Rough figures, taken from calculations and perturbed at random.

We report the approximate HSE06 pairing energy for neutral defects (positive means attraction) for the complex formed by a Sc dopant on a Si site and a P dopant on a C site in 4H-carborundum as about 4.0 eV.
With exchange and correlation described by approximate HSE06, the metastable (2+/3+) CTL below the CBM for the complex formed by the Si self-interstitial and a substitutional As atom in diamond cubic elemental silicon (Fd-3m, No. 227) is 1.3 eV.
Going by approximate r2SCAN, the ΔE_m ([0 1 0] direction) for vacancy-mediated vanadium diffusion on the Ni sublattice in orthorhombic nickel monosilicide (Pnma, No. 62) (remark: The search reached its limit of time before it had tried every likely hop, so a lower path is likelier than usual) should be about 2.25 eV.
The value we adopt for the approximate r2SCAN segregation energy from bulk Si of N in place of Ge or Si at the interface of Si0.5Ge0.5 on Si(001) (1.69×10¹⁴ per cm²) (remark: another sort of site lies lower; the alloy is an ordered stand-in) is about -0.15 eV.
Going by approximate r2SCAN with HSE06 band edges, the Schottky barrier height for electrons for VN on AlGaN2(10-10) (remark: this method failed its lab check) should be 1.5 eV.
Note on the complex formed by H at an interstitial site and a Ti monovacancy in tetragonal strontium titanium trioxide (remark: sensitive to the host's soft mode; the perfect host can distort, which the reference lacks; the host may rearrange around v_Ti–H_i(+1); the host may rearrange around v_Ti(0); v_Ti can rearrange into a lower defect): pairing energy for (V_Ti-H_i)[+] from V_Ti[0] + H_i[+] (positive means attraction) with approximate HSE06 is about 1.2 eV.
According to approximate HSE06, the pairing energy for (Sn_Si-Sn_Si)[0] from Sn_Si[0] + Sn_Si[0] (positive means attraction) for the complex formed by a Sn dopant on a Si site and a Sn dopant on a Si site in alpha-quartz silicon(IV) oxide (P3_221, No. 154) equals -0.1 eV.
The approximate r2SCAN number for the metastable (+/2+) CTL above the VBM of a vacancy of O next to interstitial H in rutile SnO2 (P42/mnm) (remark: the atom fills the vacancy) is 1.1 eV.
If you need the energy to transfer the dopant from the Si0.5Ge0.5 interior to the interface for P in place of Ge or Si at the interface of Si0.5Ge0.5 on Si(110) (1.19×10¹⁴ per cm²) (remark: the alloy is an ordered stand-in), approximate HSE06 gives -0.01 eV.
Here the pairing energy for neutral defects (positive means attraction) for the complex formed by H at an interstitial site and a N monovacancy in sinoite (disilicon dinitride oxide) (remark: v_N–H_i(0) can rearrange into a lower defect; v_N–H_i can rearrange into a lower defect; v_N(0) can rearrange into a lower defect; v_N can rearrange into a lower defect) is given by approximate HSE06 as 3.25 eV.
In the case of the complex formed by a Ta dopant on a Zr site and a Ge dopant on a Zr site in m-zirconium(IV) oxide, the (−/+) CTL above the VBM from approximate PBE0 is 3.8 eV.
In the approximate r2SCAN+rVV10 with HSE06 band edges description of a vertical ZrNI/MoSi2N4 heterostructure of monolayers, the E_c(top layer) - E_c(bottom layer) is about -0.62 eV.
Based on approximate r2SCAN, the energy of the highest saddle point for an impurity jump for Te migration by the vacancy mechanism in Si (Fd-3m, diamond-cubic, on Si's site, paired with a vacancy of Si, charge 0, unpaired electrons: 2) (remark: If the spin changes on the way, to 0 unpaired electrons, the barrier in r2SCAN could be as low as 1.95 eV; If the spin changes on the way, to 0 unpaired electrons, the barrier in HSE06 could be as low as 1.97 eV) is estimated at about 0.31 eV.
With the approximate r2SCAN with HSE06 band edges functional, the Schottky barrier height for electrons for an Au/InAlAs2(001) Schottky contact (remark: this method failed a lab check: a barrier's change between two contacts on one III–V crystal; this method failed a lab check: a barrier's change between two nitrides or other such compounds on Si or Ge) works out to about 0.92 eV.
The approximate HSE06 pairing energy for Fermi level at the host's own trapped hole's level (positive means attraction) for interstitial O next to interstitial O in β-Ga2O3 (C2/m) is -0.2 eV.
